Surrogate-model predictions

| compound | method | remark | work of separation [J/m2] |
|---|---|---|---|
| Pnma TiSi(001) on Pmc21 AlInN2(010) [wurtzite (10-10)] | ML-r²SCAN+rVV10 | this method failed a lab check: work of separation | 2.23 |
| Hf (0001) deposited on quartz-structured SiO2 (0001) | ML-r²SCAN+rVV10 | this method failed a lab check: a work of adhesion's change between two substrates | 0.36 |
| Pnnm NiSb2(010) on I-42m Cu2CdSnS4(001) | ML-r²SCAN+rVV10 | this method failed a lab check: work of separation | 0.58 |
| PtGe2 (101) (Pnnm) on a NbAu2 (10-10) (P6/mmm) substrate | ML-r²SCAN+rVV10 | - | 3.41 |
| AgCl (100) (Fm-3m) on a Ba3Nb2O8 (01-12) (R-3m) substrate | ML-r²SCAN+rVV10 | - | 0.66 |
| C2/m TaSb2(001) on R-3m LiCoO2(10-14) | ML-r²SCAN+rVV10 | this method failed a lab check: work of separation | 2.28 |
| LaBi (100) (Fm-3m) on an AgSbF6 (100) (Ia-3) substrate | ML-r²SCAN+rVV10 | this method failed a lab check: work of separation | 1.22 |
| Co2FeAl (110) (Fm-3m) on a LaCrO3 (001) (Pnma) substrate | ML-r²SCAN+rVV10 | this method failed a lab check: work of separation | 1.49 |